Estimated by a model fitted to DFT

estimated r2SCAN predicts that Si-vacancy-assisted migration of Si-site Ni in diamond-cubic Si (-1 charge state) has a migration barrier of 1.19 eV.
ML-r2SCAN gives Y migration by the vacancy mechanism in TiN (space group Fm-3m) (rock-salt, on Ti's site, paired with a vacancy of Ti) a migration barrier of 4.08 eV.
ML-estimated HSE06 gives O-vacancy-assisted migration of O-site N in tetragonal ZrO$_{2}$ (+1 charge state) a migration barrier of 1.15 eV.
ML-estimated HSE06 predicts that Co migration by the interstitial mechanism in Al2O3 (space group R-3c) (corundum, charge +2) has a migration barrier of 3.06 eV.
ML-predicted HSE06 gives Si-vacancy-assisted migration of Si-site Cd in 3C-SiC (+1 charge state) a migration barrier of 5.58 eV.
surrogate r2SCAN predicts that Sn migration by the vacancy mechanism in NiSi2 (space group Fm-3m) (fluorite-type, on Si's site, paired with a vacancy of Si) has a migration barrier of 1.81 eV.
estimated r2SCAN predicts that Zn-vacancy-assisted migration of Zn-site Fe in zinc-blende ZnTe (-1 charge state) has a migration barrier of 1.26 eV.
ML-predicted r2SCAN gives S interstitial migration in polar orthorhombic HfO$_{2}$ (neutral) a migration barrier of 0.93 eV.
estimated r2SCAN predicts that W interstitial migration in zinc-blende CdTe (+4 charge state) has a migration barrier of 1.3 eV.
ML-r2SCAN predicts that H interstitial migration in bixbyite In$_{2}$O$_{3}$ (+1 charge state) has a migration barrier of 0.77 eV.
surrogate r2SCAN predicts that Cl migration by the vacancy mechanism in AlAs (space group F-43m) (zinc-blende, on As's site, paired with a vacancy of As, charge -1) has a migration barrier of 2.73 eV.
ML-HSE06 gives Pd migration by the interstitial mechanism in BAs (space group F-43m) (zinc-blende, charge +2) a migration barrier of 1.61 eV.
ML-estimated r2SCAN predicts that P-vacancy-assisted migration of P-site C in zinc-blende GaP (neutral) has a migration barrier of 2.62 eV.
surrogate r2SCAN gives Nb-vacancy-assisted migration of Nb-site Re in bcc Nb a migration barrier of 1.64 eV.
ML-estimated r2SCAN gives Y-vacancy-assisted migration of Y-site Na in bixbyite Y$_{2}$O$_{3}$ (-5 charge state) a migration barrier of 2.3 eV.
estimated r2SCAN predicts that Ga-vacancy-assisted migration of Ga-site Ti in zinc-blende GaSb (+1 charge state) has a migration barrier of 1.74 eV.
estimated r2SCAN predicts that Ga-vacancy-assisted migration of Ga-site Sr in zinc-blende GaAs (-4 charge state) has a migration barrier of 2.38 eV.
ML-predicted r2SCAN predicts that Zn-vacancy-assisted migration of Zn-site Cu in zinc-blende ZnSe (-2 charge state) has a migration barrier of 1.3 eV.
surrogate r2SCAN gives Ge-vacancy-assisted migration of Ge-site O in diamond-cubic Ge (-2 charge state) a migration barrier of 1.29 eV.
ML-predicted r2SCAN predicts that Sr migration by the interstitial mechanism in YF3 (space group Pnma) (orthorhombic, charge +2) has a migration barrier of 1.52 eV.